# Machine-learning estimates for real and hypothetical materials (not simulated directly)

ML-DFT (r2SCAN) gives Ba$_3$Cu$_4$As$_4$ [C2/m] a Drude plasma energy ħΩ_p of 1.7 eV.
ML-DFT (r2SCAN) gives Mg$_3$Ti$_3$Fe$_3$Ir$_4$Rh$_2$ [P-3m1] a Drude plasma energy ħΩ_p of 2.7 eV.
ML-DFT (r2SCAN) gives LiMgCuGa [F-43m] a Drude plasma energy ħΩ_p of 7.6 eV.
ML-DFT (r2SCAN) gives Pd$_3$AgGa$_2$ [P4/mmm] a Drude plasma energy ħΩ_p of 6.6 eV.
ML-DFT (r2SCAN) predicts that PdCu$_6$Sn [P-6m2] has a Drude plasma energy ħΩ_p of 5.9 eV.
ML-DFT (r2SCAN) predicts that Ni3Ir2Ga3 [Cmmm] has a Drude plasma energy ħΩ_p of 3.7 eV.
ML-DFT (r2SCAN) predicts that Sc$_6$Te$_2$P$_3$Se [C2/m] has a Drude plasma energy ħΩ_p of 3.3 eV.
ML-DFT (r2SCAN) predicts that MgTi$_4$InC$_2$ [P-6m2] has a Drude plasma energy ħΩ_p of 3.4 eV.